Approximate values from a learned model.

We ran ML-r2SCAN meta-GGA on cubic Ti2Cu4Sn6O19 (titanium copper tin oxide) (P4_332, #212) (at 300 K) and found that its isotopically pure κph is 2.41 W/(m·K).
We ran ML-r2SCAN meta-GGA on monoclinic intermetallic BaMg3Al2 (C2/m, #12) and found that its ΔEf is -0.12 eV atom⁻¹.
When In(101) on a La2SiO5(100) (X1 oxyorthosilicate type) substrate is calculated with ML-r2SCAN+rVV10 with HSE06 band edges, the electron Schottky barrier is 2.25 eV.
When amorphous Ni76Pb24 oxide is calculated with ML-r2SCAN meta-GGA (remark: a learned potential made the glass), the dielectric constant κ (static) is 15.7.